Surrogate-model predictions for real and hypothetical materials:

formula & space group & theory & remark & result \\
\hline
Mo6Mg2SmS6 & R-3 & ML-DFT-r2SCAN & 4f levels left out & predicted energy gap 0.0 eV \\
Y3Mg2CrS8 & R-3m & ML-DFT-r2SCAN & - & clamped-ion permittivity ε_∞ computed with the r2SCAN functional 5.5 \\